Approximate values: calculated results with some random noise added.

In the case of the Si₀.₅Ge₀.₅/Si(001) heterojunction with Sn on an interfacial Ge or Si site (at a coverage of 1.69 × 10¹⁴ atoms cm⁻²) (remark: the alloy is an ordered stand-in), the segregation energy E_seg from the Si₀.₅Ge₀.₅ interior from approximate r2SCAN is -0.03 eV.
Note that the approximate r2SCAN ΔE relative to the closest pair (lowest found, q = -1, d = 4.7 Å) for B on Ga's site next to C on As's site in zinc-blende GaAs (F-43m) is about -0.41 eV.
The approximate HSE06 prediction for the migration energy barrier along the [0 0 1] direction of diffusion of the S_O-V_O complex in polar orthorhombic HfO₂ (q=+2) is 1.60 eV.
The entry for a cubic SrO(100)/cubic Cu₃TaSe₄(100) heterostructure records the approximate r²SCAN+rVV10 with HSE06 band edges barrier height for holes going from SrO to Cu₃TaSe₄ as -0.27 eV.
At the approximate HSE06 + SOC level, the barrier height for holes going from AlAs₀.₆₈₇₅Sb₀.₃₁₂₅ to GaAs for AlAs0.6875Sb0.3125/GaAs on GaAs(001) is 0.11 eV.
Our approximate HSE06 estimate of the charge-state transition level (0/−1) referenced to the VBM for the complex formed by a Cl substitutional on O and an O-site vacancy in baddeleyite (ZrO₂) is about 4.69 eV.
Checked the approximate r²SCAN with HSE06 band edges n-SBH for TaNi₃ on top of 3C-SiC(100) (remark: this method failed its lab check) and got about 0.68 eV.
Using approximate HSE06, we find that the E_bind (neutral defects, > 0 is attractive) for the complex formed by a C substitutional on O and an Y substitutional on Hf in ferroelectric orthorhombic HfO₂ is about 2.59 eV.
The table lists the approximate r2SCAN maximum saddle-point energy of jumps in which the solute moves for Mo migration by the vacancy mechanism in Ta (Im-3m, bcc, on Ta's site, paired with a vacancy of Ta) as 1.6 eV.
The value we adopt for the approximate r2SCAN upper bound on the 3D migration barrier of Ag interstitial migration in hexagonal La₂O₃ (q=+1) is 2.2 eV.
Going by approximate r²SCAN+rVV10 with HSE06 band edges, the n-SBH for the single-layer SnO/W(111) interface (remark: the sheet didn't stay whole; this method failed a lab check: a barrier's change between two contacts, against spectra) should be about 1.88 eV.
The value we adopt for the approximate HSE06 E_bind (C_O•••• + S_O× -> (C_O–S_O)••••, > 0 is attractive) of the complex formed by a C substitutional on O and a S substitutional on O in monoclinic HfO₂ (remark: C_O–S_O(+4) may not be converged; a level of C_O–S_O may be missing) is 1.31 eV.
As for the complex formed by a Mg substitutional on Zn and a Si substitutional on Zn in ZnO, the E_bind (neutral defects, > 0 is attractive) with approximate HSE06 comes out at about -0.31 eV.
The table lists the approximate r²SCAN+rVV10 work of interfacial separation for C2/m ZnV2O6(10-1) on P21/c La2SiO5(010) as 0.6 J/m2.
For the HfSeS/WS₂ vdW heterojunction (remark: this method failed a lab check: barrier for holes), approximate r²SCAN+rVV10 with HSE06 band edges gives the barrier height for holes going from WS₂ to HfSeS as -0.12 eV.
In the case of the complex formed by an Al substitutional on Zr and a Ga substitutional on Zr in monoclinic ZrO₂ (P2₁/c, #14), the metastable charge-state transition level (0/−1) referenced to the VBM from approximate r2SCAN is 1.4 eV.
The approximate PBE0 result for the E_bind (La_Zr× + V_O•• -> (La_Zr–V_O)••, > 0 is attractive) of the complex formed by a La substitutional on Zr and an O-site vacancy in ordered Hf₀.₅Zr₀.₅O₂ (Pc, #7, ordered alloy structure) is 0.73 eV.
Estimated E_bind (EF at the VBM, > 0 is attractive) for Ga on Al's site next to a vacancy of Al in wurtzite AlN (P63mc) (remark: Ga_Al–v_Al can rearrange into a lower defect; v_Al can rearrange into a lower defect) (approximate HSE06): about -0.19 eV.
